## orthorhombic Sc3Ge4 (Cmcm)
ML-r²SCAN results
elastic modulus: 145 GPa

## triclinic Cr3TiO6 (P1)
ML-r2SCAN+U results
elastic modulus: 271 GPa